# Surrogate-model predictions for possibly hypothetical materials

1. barium titanium trisulfide (Cc, no. 9): ML-r2SCAN meta-GGA Debye temperature of the mean phonon frequency 366 K
2. La14YFe2Bi6 (Pm, no. 6): ML-r2SCAN+rVV10 Debye temperature of the mean phonon frequency 165 K
3. V3W3Cr2 (Immm, no. 71): ML-r2SCAN meta-GGA Debye temperature of the mean phonon frequency 402 K
4. TiSnO4 (I4_1/amd, no. 141): ML-r2SCAN+U Debye temperature of the mean phonon frequency 732 K
5. Ag3As2SeS3 (P2_13, no. 198): ML-r2SCAN meta-GGA Debye temperature of the mean phonon frequency 281 K
6. AsSeCl (P3m1, no. 156): ML-r2SCAN+rVV10 Debye temperature of the mean phonon frequency 277 K
7. Sr5V5Cd2Cu3O20 (P212121): ML-r2SCAN meta-GGA Debye temperature of the mean phonon frequency 623 K
8. Sc6SnAs2S3 (C2/m): ML-r2SCAN+rVV10 Debye temperature of the mean phonon frequency 385 K